# ML estimates for materials that may not exist (not first-principles results)

crystal & space group & system & theory & remark & result \\
\hline
BaLaTaO5 & Pna21 & - & ML-r²SCAN & - & predicted band gap Eg 4.01 eV \\
monoclinic ZnSiO3(110)/trigonal Pr2O2S(0001) interface, coincidence cell 2 & - & - & ML-r2SCAN+rVV10 with HSE06 band edges & 4f levels left out & valence band offset ΔEv (positive if lower in Pr2O2S) -1.85 eV \\
monolayer TiS3 on Cu(111) & - & - & ML-r2SCAN+rVV10 & - & work of separation without relaxation 1.35 J/m^2 \\
La3GdCu2O8 & P4mm & - & ML-r²SCAN & without LO-TO splitting & highest-frequency Γ mode without LO–TO splitting 604 cm-1 \\
O-terminated diamond(111)–VCo2Ga interface & - & - & ML-r2SCAN with HSE06 band edges & this method failed a lab check & Schottky barrier to the conduction band 3.30 eV \\
AlGaSb2(110)–α-FeSi2 interface & - & - & ML-r²SCAN & - & interfacial energy σ 1.59 J/m^2 \\
CuAu(101) deposited on Na2O(111) (antifluorite structure) & - & - & ML-r2SCAN+rVV10 with HSE06 band edges & - & Schottky barrier to the conduction band 2.60 eV \\
AgBS2 & I-42d & missing S atom, in the growth environment that most promotes this defect & ML-r2SCAN with HSE06 band edges & further charges may be stable & formation energy ΔEf with the Fermi level at the center of the bandgap 2.20 eV \\
K2SbXeF11 & P21/m & - & ML-HSE06 & - & predicted band gap Eg 4.39 eV \\
CuZn(110) deposited on TaC(001) (rock salt structure) & - & - & ML-r2SCAN+rVV10 & this method failed a lab check & work of separation 2.03 J/m^2 \\
KCs4F5 & R-3m & - & ML-HSE06 & - & predicted band gap Eg 7.33 eV \\
Ba3Sr4As3PRh & Pmn21 & (100) surface plane & ML-r2SCAN+rVV10 & - & surface formation energy 0.66 J/m^2 \\
Pm2GeSe4 & Fd-3m & (111) surface plane & ML-RPBE & - & adsorption energy of atomic nitrogen at the GGA-RPBE level 1.23 eV \\
CsSb(VO4)2 & P-3 & temperature: 300 K & ML-r²SCAN & - & κ_lat without phonon-isotope scattering 1.43 W/(m K) \\
CuPd(110) on BaO(110) (rock salt structure) & - & - & ML-r2SCAN+rVV10 & this method failed a lab check & work of separation 1.30 J/m^2 \\
SrTiTeO6 & P312 & at 300 K & ML-r²SCAN & - & κ_lat without phonon-isotope scattering 6.0 W/(m K) \\
glassy InSiAsSe (atomic ratio In:Si:As:Se = 18:24:8:50) & - & - & ML-r2SCAN with HSE06's shift & a learned potential made the glass; this method failed a lab check & predicted Tauc optical gap 1.42 eV \\
scandium niobate (ScNbO4) & P2/c & N-on-O substitution & ML-HSE06 & further charges may be stable & acceptor ionization energy (0/−) 2.07 eV \\
glassy In2Te3 & - & - & ML-r2SCAN+rVV10 & a learned potential made the glass & ΔEf -0.30 eV atom⁻¹ \\
crystalline NiRh/amorphous Al2O3 stack, interfacial oxygen 7 nm⁻² & - & - & ML-r²SCAN & a learned potential made the glass & ideal work of separation with unrelaxed surfaces 1.54 J/m^2 \\
crystalline MoNiN2/amorphous Al2O3 stack, interfacial oxygen 2 nm⁻² & - & - & ML-r²SCAN & a learned potential made the glass; this method failed a lab check & gate electrode EWF 4.66 eV \\
Nb7Ag6 & R-3m & Nb and Ag on each other's sites, charge: 0 & ML-r²SCAN & - & defect formation energy E_form of a closely spaced antisite pair 0.78 eV \\
monolayer PdS2 on Bi(01-12) & - & - & ML-r2SCAN+rVV10 & - & work of separation without relaxation 0.37 J/m^2 \\
Gd(SeO3)F & P21/m & - & ML-r²SCAN & - & electron effective mass m* 3.8 m_0 \\